Estimates for ideal, clean interfaces

{"compound": "film of Zr3O(11-23) [R-3c] on SrSe(100) [Fm-3m]", "method": "ML-estimated r2SCAN+rVV10", "remark": "this method failed a lab check: work of separation", "separation work [J m-2]": 1.03}
{"compound": "film of Cr3C(011) [Pnma] on AgTcO4(001) [I41/a]", "method": "ML-estimated r2SCAN+rVV10", "remark": "this method failed a lab check: work of separation", "separation work [J m-2]": 3.24}
{"compound": "film of Cu3VSe4(100) [P-43m] on PtS(101) [P42/mmc]", "method": "ML-estimated r2SCAN+rVV10", "separation work [J m-2]": 0.68}
{"compound": "P-3m1 ZrTe2(0001) on P-3m1 HfTe2(0001)", "method": "ML-estimated r2SCAN+rVV10", "separation work [J m-2]": 0.35}
{"compound": "P63/mmc Ti3Al(0001) on P6/mmm AlB2(0001)", "method": "ML-estimated r2SCAN+rVV10", "separation work [J m-2]": 6.09}
{"compound": "film of K2PdCl4(001) [P4/mmm] on Ba2ZnSb2(010) [Ibam]", "method": "ML-estimated r2SCAN+rVV10", "separation work [J m-2]": 0.47}
{"compound": "film of Pt(110) [Fm-3m] on Bi2Al4O9(010) [Pbam]", "method": "ML-estimated r2SCAN+rVV10", "remark": "this method failed a lab check: work of separation", "separation work [J m-2]": 1.11}
{"compound": "film of TbZn(100) [Pm-3m] on ZnO2H2(001) [P212121]", "method": "ML-estimated r2SCAN+rVV10", "remark": "this method failed a lab check: work of separation", "separation work [J m-2]": 2.67}
{"compound": "P4/nmm HfSiS(001) on I4/mmm La2BiO2(103)", "method": "ML-estimated r2SCAN+rVV10", "separation work [J m-2]": 0.76}
{"compound": "film of Ru(0001) [P63/mmc] on Ti8Se3(20-1) [C2/m]", "method": "ML-estimated r2SCAN+rVV10", "separation work [J m-2]": 4.94}
{"compound": "P-31m Ta2N(0001) on I4/mmm BaO2(001)", "method": "ML-estimated r2SCAN+rVV10", "remark": "this method failed a lab check: work of separation", "separation work [J m-2]": 6.13}
{"compound": "film of Pd20Te7(01-12) [R-3] on Rb2Se(110) [Fm-3m]", "method": "ML-estimated r2SCAN+rVV10", "remark": "this method failed a lab check: work of separation", "separation work [J m-2]": 0.93}
{"compound": "film of Ru(10-10) [P63/mmc] on CaHBr(001) [P4/nmm]", "method": "ML-estimated r2SCAN+rVV10", "remark": "this method failed a lab check: work of separation", "separation work [J m-2]": 0.46}
{"compound": "film of NdPt2(100) [Fd-3m] on SrPd2(100) [Fd-3m]", "method": "ML-estimated r2SCAN+rVV10", "separation work [J m-2]": 3.4}
{"compound": "film of LaOBr(001) [P4/nmm] on InGaO3(11-20) [P63/mmc]", "method": "ML-estimated r2SCAN+rVV10", "separation work [J m-2]": 0.46}
{"compound": "film of MgAu(110) [Pm-3m] on V3Si(110) [Pm-3n]", "method": "ML-estimated r2SCAN+rVV10", "separation work [J m-2]": 2.97}
{"compound": "film of Cr5B3(001) [I4/mcm] on Pd(100) [Fm-3m]", "method": "ML-estimated r2SCAN+rVV10", "separation work [J m-2]": 5.45}
{"compound": "film of Ta(100) [Im-3m] on VRh3(100) [Pm-3m]", "method": "ML-estimated r2SCAN+rVV10", "separation work [J m-2]": 5.01}
{"compound": "film of Mg2Si(110) [Fm-3m] on InGaSb2(100) [P-4m2] [zincblende (110)]", "method": "ML-estimated r2SCAN+rVV10", "separation work [J m-2]": 1.43}
{"compound": "Sr(111) on GeO2(101) (rutile structure)", "method": "ML-estimated r2SCAN+rVV10", "remark": "this method failed a lab check: a work of adhesion's change between two substrates", "ideal work of separation (W_sep) [J m-2]": 3.56}
{"compound": "film of C(0001) [P63/mmc] on Ta2B(101) [I4/mcm]", "method": "ML-estimated r2SCAN+rVV10", "separation work [J m-2]": 1.31}
{"compound": "film of YGa2(10-11) [P6/mmm] on Nb(110) [Im-3m]", "method": "ML-estimated r2SCAN+rVV10", "separation work [J m-2]": 3.04}
{"compound": "film of Nb2B3(010) [Cmcm] on RbHgF3(110) [Pm-3m]", "method": "ML-estimated r2SCAN+rVV10", "remark": "this method failed a lab check: work of separation", "separation work [J m-2]": 3.13}
{"compound": "film of RbAu(100) [Pm-3m] on InGaP2(100) [P-4m2] [zincblende (110)]", "method": "ML-estimated r2SCAN+rVV10", "separation work [J m-2]": 1.05}
{"compound": "P4/mmm CoPt(100) on I4/mcm Mo5Ge3(101)", "method": "ML-estimated r2SCAN+rVV10", "separation work [J m-2]": 4.07}
{"compound": "Fm-3m Th(100) on Fm-3m Co2MnAl(100)", "method": "ML-estimated r2SCAN+rVV10", "separation work [J m-2]": 3.51}
{"compound": "film of TbMg(100) [Pm-3m] on Hf2Te(001) [C2/m]", "method": "ML-estimated r2SCAN+rVV10", "separation work [J m-2]": 1.88}
{"compound": "Y(0001) on top of FeB-structured TiSi(110)", "method": "ML-estimated r2SCAN+rVV10", "remark": "this method has passed no lab check, and failed one on pairs that react", "ideal work of separation (W_sep) [J m-2]": 2.58}
{"compound": "R-3m Y2C(10-14) on Fm-3m BaTe(100)", "method": "ML-estimated r2SCAN+rVV10", "remark": "this method failed a lab check: work of separation", "separation work [J m-2]": 0.79}
{"compound": "Fd-3m LiZn(110) on Fm-3m Co2MnSn(110)", "method": "ML-estimated r2SCAN+rVV10", "separation work [J m-2]": 2.88}
{"compound": "film of Gd2BiO2(001) [I4/mmm] on Bi2O2Se(112) [I4/mmm]", "method": "ML-estimated r2SCAN+rVV10", "remark": "this method failed a lab check: work of separation", "separation work [J m-2]": 2.36}
{"compound": "Re(0001) on top of SiO2(001) (α-cristobalite type)", "method": "ML-estimated r2SCAN+rVV10", "remark": "this method failed a lab check: a work of adhesion's change between two substrates", "ideal work of separation (W_sep) [J m-2]": 2.58}